Surrogate-model predictions

compound; symmetry; case; method; result
monoclinic ZrO2; P21/c; Ga incorporated on the Zr sublattice paired with Zn incorporated on the Zr sublattice; ML-estimated HSE06 hybrid DFT; binding energy (positive if they attract) (Fermi level at the host's own trapped hole's level) 0.66 eV
HfO2; Pca21; W incorporated on the Hf sublattice paired with W incorporated on the Hf sublattice; surrogate HSE06 hybrid DFT; binding energy (positive if they attract) (between neutral defects) 0.23 eV